{"formula": "iron(100)/lead iodide monolayer", "xc": "ML-r2SCAN+rVV10 with HSE06 band edges", "remark": "this method failed a lab check", "electron Schottky barrier [eV]": 0.39}
{"formula": "monolayer SnSe2 on Ta2Se", "xc": "ML-r2SCAN+rVV10 with HSE06 band edges", "remark": "this method failed a lab check", "electron Schottky barrier [eV]": 0.13}
{"formula": "vanadium nitride (100)/platinum disulfide monolayer", "xc": "ML-r2SCAN+rVV10 with HSE06 band edges", "remark": "this method failed a lab check", "electron Schottky barrier [eV]": 0.65}
{"formula": "copper(110)/tin monoxide monolayer", "xc": "ML-r2SCAN+rVV10 with HSE06 band edges", "remark": "this method failed a lab check", "electron Schottky barrier [eV]": 1.64}
{"formula": "monolayer SnSe on CoSi2(111)", "xc": "ML-r2SCAN+rVV10 with HSE06 band edges", "remark": "this method failed a lab check", "electron Schottky barrier [eV]": 1.02}
{"formula": "Td-WTe2/germanium selenide monolayer", "xc": "ML-r2SCAN+rVV10 with HSE06 band edges", "remark": "this method failed a lab check", "electron Schottky barrier [eV]": 1.45}
{"formula": "palladium(110)/gallium(II) sulfide monolayer", "xc": "ML-r2SCAN+rVV10 with HSE06 band edges", "remark": "this method failed a lab check", "electron Schottky barrier [eV]": 1.11}
{"formula": "gold(111)/tin monoxide monolayer", "xc": "ML-r2SCAN+rVV10 with HSE06 band edges", "remark": "this method failed a lab check", "electron Schottky barrier [eV]": 1.49}
{"formula": "monolayer BiOI on Ta(111)", "xc": "ML-r2SCAN+rVV10 with HSE06 band edges", "remark": "this method failed a lab check", "electron Schottky barrier [eV]": -0.69}
{"formula": "thallium(0001)/molybdenum diselenide monolayer", "xc": "ML-r2SCAN+rVV10 with HSE06 band edges", "remark": "this method failed a lab check", "electron Schottky barrier [eV]": 0.36}
{"formula": "zinc(0001)/palladium disulfide monolayer", "xc": "ML-r2SCAN+rVV10 with HSE06 band edges", "remark": "this method failed a lab check", "electron Schottky barrier [eV]": 0.49}
{"formula": "monolayer SnO on Ti3C2Cl2", "xc": "ML-r2SCAN+rVV10 with HSE06 band edges", "remark": "this method failed a lab check", "electron Schottky barrier [eV]": 2.50}
{"formula": "titanium disulfide/germanium selenide monolayer", "xc": "ML-r2SCAN+rVV10 with HSE06 band edges", "remark": "this method failed a lab check", "electron Schottky barrier [eV]": 1.83}
{"formula": "nickel(100)/germanium monosulfide monolayer", "xc": "ML-r2SCAN+rVV10 with HSE06 band edges", "remark": "this method failed a lab check", "electron Schottky barrier [eV]": 0.88}
{"formula": "nickel disilicide (110)/tin monosulfide monolayer", "xc": "ML-r2SCAN+rVV10 with HSE06 band edges", "remark": "this method failed a lab check", "electron Schottky barrier [eV]": 1.14}
{"formula": "vanadium disulfide/tungsten disulfide monolayer", "xc": "ML-r2SCAN+rVV10 with HSE06 band edges", "remark": "this method failed a lab check", "electron Schottky barrier [eV]": 1.66}
{"formula": "vanadium ditelluride/zirconium diselenide monolayer", "xc": "ML-r2SCAN+rVV10 with HSE06 band edges", "remark": "this method failed a lab check", "electron Schottky barrier [eV]": 0.24}
{"formula": "nickel disilicide (111)/antimony telluride monolayer", "xc": "ML-r2SCAN+rVV10 with HSE06 band edges", "remark": "this method failed a lab check", "electron Schottky barrier [eV]": -0.16}
{"formula": "monolayer PdSe2 on Sn(101)", "xc": "ML-r2SCAN+rVV10 with HSE06 band edges", "remark": "this method failed a lab check", "electron Schottky barrier [eV]": 0.69}
{"formula": "tungsten(100)/titanium trisulfide monolayer", "xc": "ML-r2SCAN+rVV10 with HSE06 band edges", "remark": "this method failed a lab check", "electron Schottky barrier [eV]": -0.04}
{"formula": "gold(100)/platinum disulfide monolayer", "xc": "ML-r2SCAN+rVV10 with HSE06 band edges", "remark": "this method failed a lab check", "electron Schottky barrier [eV]": 0.91}
{"formula": "lead(111)/WSi2N4 monolayer", "xc": "ML-r2SCAN+rVV10 with HSE06 band edges", "remark": "this method failed a lab check", "electron Schottky barrier [eV]": 0.64}
{"formula": "monolayer PbI2 on Nb(110)", "xc": "ML-r2SCAN+rVV10 with HSE06 band edges", "remark": "this method failed a lab check", "electron Schottky barrier [eV]": 1.08}
{"formula": "palladium ditelluride/tin selenide monolayer", "xc": "ML-r2SCAN+rVV10 with HSE06 band edges", "remark": "this method failed a lab check", "electron Schottky barrier [eV]": 1.09}